Estimated by a model fitted to DFT

## beta-Si₃N₄ in P6₃/m, Y-H pair (Y_Si–Hᵢ)
estimated HSE06 hybrid DFT results
binding energy Eb for (Y_Si–Hᵢ)⁺ from Y_Si⁰ + Hᵢ⁺ (energy released on pairing): 0.77 eV

## m-HfO₂, Zr-H pair (Zr_Hf–Hᵢ)
ML-estimated HSE06 hybrid DFT results
binding energy Eb for (Zr_Hf–Hᵢ)⁻ from Zr_Hf⁰ + Hᵢ⁻ (energy released on pairing): 0.11 eV

## diamond cubic Si, C-Cr pair (Cᵢ–Crᵢ)
ML-estimated HSE06 hybrid DFT results
binding energy Eb for neutral pair from neutral constituents (energy released on pairing): 2.21 eV

## low quartz (SiO₂), P-Na pair (P_Si–Naᵢ)
estimated HSE06 hybrid DFT results
binding energy Eb for (P_Si–Naᵢ)⁰ from P_Si⁻ + Naᵢ⁺ (energy released on pairing): 1.98 eV

## 4H-SiC, Ca-P pair (Ca_Si–P_C)
estimated HSE06 hybrid DFT results
binding energy Eb for neutral pair from neutral constituents (energy released on pairing): 2.88 eV

## alpha-Al2O3 in R-3c, Re on Al's site next to Ti on Al's site
ML-HSE06 hybrid DFT results
binding energy Eb for (Re_Al–Ti_Al)⁻ from Re_Al⁰ + Ti_Al⁻ (energy released on pairing): 0.83 eV

## wurtzite GaN, Ge-Mn pair (Ge_Ga–Mnᵢ)
ML-predicted HSE06 hybrid DFT results
binding energy Eb for neutral pair from neutral constituents (energy released on pairing): 0.14 eV

## monoclinic ZrO₂ in P2₁/c, As-Ca pair (As_Zr–Ca_Zr)
ML-HSE06 hybrid DFT results
binding energy Eb for neutral pair from neutral constituents (energy released on pairing): 2.63 eV